* orthorhombic Mn2YSi3 (space group Cmcm, orthorhombic): ML-DFT-r2SCAN room-temperature resistivity 66 uOhm cm